Learned estimates of DFT results for possibly hypothetical materials.

Y4GaBiS9 [Aea2]; ML-r2SCAN meta-GGA; VB1–VB2 splitting 0.001 eV
V5S9 [P63/mmc, no. 194]; ML-r2SCAN meta-GGA; root-mean-square Fermi velocity 1.23 ×10⁵ m/s
Rb3Zn2SbO6 [C2/m, no. 12]; ML-r²SCAN + spin-orbit coupling; r²SCAN energy gap with spin-orbit interaction 2.59 eV
TlNbO3 [P4mm]; ML-r2SCAN meta-GGA; cv at 298 K 0.291 kJ/(kg K)
ZrRaF6(110) surface [Fm-3m, no. 225], from the bulk band edges; ML-r²SCAN+U; electron affinity χ 2.09 eV
NaLi2BO3 [Pnma, no. 62]; ML-r2SCAN meta-GGA; ν of the strongest IR band 1305 cm⁻¹
K2(NO3)(N3) [Amm2, no. 38]; ML-r²SCAN+rVV10 shifted to the HSE06 gap; Δn at 589 nm 0.37
Zr5Zn4Al [P4/mmm, no. 123]; ML-r2SCAN meta-GGA; imaginary part of the interband dielectric function at 1.25 eV 27.7
KSO2Br [Pmmn, no. 59]; ML-r²SCAN+rVV10; minimum lattice thermal conductivity κ_min 0.481 W/m-K
Au4AgZr5 [P4/mmm, no. 123]; ML-r2SCAN meta-GGA; imaginary part of the interband dielectric function at 1.25 eV 21.1
BaZn2F6 [P21/m, no. 11]; ML-r2SCAN meta-GGA; Poisson ratio (ν) 0.330
Bi3NbO7 [P-1, no. 2]; ML-r²SCAN shifted to the HSE06 gap + spin-orbit coupling; photon energy at which the direct absorption coefficient reaches 10 μm⁻¹ 3.76 eV